Predictions of a model fitted to DFT for materials that may not exist:

At the ML model of a dielectric-dependent hybrid with spin–orbit coupling level, BaSnO₃/Sr₀.₅Pb₀.₅Sn₀.₇₅Ti₀.₂₅O₃ (substrate: NaTa₀.₂₅Nb₀.₇₅O₃(001)) (remark: this method failed a lab check) shows a ΔE_v (BaSnO₃ relative to Sr₀.₅Pb₀.₅Sn₀.₇₅Ti₀.₂₅O₃) of -1.43 eV.